formula  space group  system  theory  remark  result
GaAlS3  R-3m, no. 166  Ga(i) diffusion, ion charge: 1, path: the easiest  ML-HSE06 on a learned potential's paths  -  barrier height for migration 1.0 eV
Ca6Al9Ag3Ge3Au  R3m  -  ML-DFT-r2SCAN  -  ΔHf -0.5 eV per atom
MgTaN2  P63/mmc, no. 194  -  ML-DFT-r2SCAN  -  predicted bandgap 0.0 eV
Al0.8125Ga0.1875As0.5Sb0.5/Al0.5625Ga0.4375P0.375Sb0.625 on InP(001)  -  -  ML-HSE06+SOC  this method failed a lab check  conduction band offset (second layer relative to the first layer) -0.1 eV